Estimates for ideal, clean interfaces

RbErS2 (0001) [R-3m] on PbTi3O7 (001) [P21/m] / ML-predicted r2SCAN+rVV10 / work of separation W_sep 0.69 J/m2
SmRh (100) [Pm-3m] on BAs (110) [F-43m] / ML-predicted r2SCAN+rVV10 (remark: this method failed a lab check: work of separation) / work of separation W_sep 3.01 J/m2
SrTiO3 (110) [Pm-3m] on Ag2SO4 (001) [Fddd] / ML-predicted r2SCAN+rVV10 / work of separation W_sep 1.07 J/m2
BaAgP (10-10) [P63/mmc] on SiC (110) [F-43m] / ML-predicted r2SCAN+rVV10 / work of separation W_sep 1.32 J/m2
ScPt3 (100) [Pm-3m] on V2AlC (0001) [P63/mmc] / ML-predicted r2SCAN+rVV10 / work of separation W_sep 5.39 J/m2
Ru4Si3 (001) [Pnma] on Li3N (10-10) [P6/mmm] / ML-predicted r2SCAN+rVV10 (remark: this method failed a lab check: work of separation) / work of separation W_sep 1.69 J/m2
IrGe (011) [Pnma] on Gd2BiO2 (001) [I4/mmm] / ML-predicted r2SCAN+rVV10 / work of separation W_sep 2.71 J/m2
CuSe2 (101) [Pnnm] on Bi2OS2 (001) [P4/nmm] / ML-predicted r2SCAN+rVV10 (remark: this method failed a lab check: work of separation) / work of separation W_sep 0.33 J/m2
NiMnSb (110) [F-43m] on Na (110) [Im-3m] / ML-predicted r2SCAN+rVV10 / work of separation W_sep 1.22 J/m2
NiB (111) [Cmcm] on W2C (111) [Pbcn] / ML-predicted r2SCAN+rVV10 / work of separation W_sep 4.11 J/m2
P-6m2 WC(10-11) on Pmmn Cu3Sn(001) / ML-predicted r2SCAN+rVV10 / work of separation W_sep 2.88 J/m2
Fm-3m LaBi(100) on P63/mmc BaNiO3(11-20) / ML-predicted r2SCAN+rVV10 (remark: this method failed a lab check: work of separation) / work of separation W_sep 1.61 J/m2
NaTaO3 (010) covered by Ca (001) / ML-predicted r2SCAN+rVV10 (remark: this method failed a lab check: a work of adhesion's change between two substrates) / work of separation W_sep 1.05 J/m2
Ca3WO6 (010) [P21/c] on BaTiO3 (110) [P4mm] / ML-predicted r2SCAN+rVV10 / work of separation W_sep 2.42 J/m2
YF3 (010) [Pnma] on CsF (100) [Fm-3m] / ML-predicted r2SCAN+rVV10 / work of separation W_sep 0.25 J/m2
ZnRh2O4 (100) [Fd-3m] on MnO (100) [Fm-3m] / ML-predicted r2SCAN+rVV10 / work of separation W_sep 1.79 J/m2
TaGe2 (10-11) [P6222] on BaWO4 (112) [I41/a] / ML-predicted r2SCAN+rVV10 (remark: this method failed a lab check: work of separation) / work of separation W_sep 0.98 J/m2
Cu2HgSiTe4 (001) [I-42m] on RbO (001) [Immm] / ML-predicted r2SCAN+rVV10 / work of separation W_sep 0.29 J/m2
Mo2B (101) [I4/mcm] on Ir (100) [Fm-3m] / ML-predicted r2SCAN+rVV10 / work of separation W_sep 6.12 J/m2
W2C (111) [Pbcn] on TiO2 (100) [P42/mnm] / ML-predicted r2SCAN+rVV10 (remark: this method failed a lab check: work of separation) / work of separation W_sep 1.94 J/m2
RhSi (110) covered by Cu3Au (111) / ML-predicted r2SCAN+rVV10 (remark: this method has passed no lab check, and failed one on pairs that react) / work of separation W_sep 2.79 J/m2
YCo5 (10-10) [P6/mmm] on Ni2B (101) [I4/mcm] / ML-predicted r2SCAN+rVV10 / work of separation W_sep 4 J/m2
FeNi (100) [P4/mmm] on K2HgO2 (110) [I4/mmm] / ML-predicted r2SCAN+rVV10 (remark: this method failed a lab check: work of separation) / work of separation W_sep 2.36 J/m2
Ir (100) [Fm-3m] on La (111) [Fm-3m] / ML-predicted r2SCAN+rVV10 / work of separation W_sep 4.7 J/m2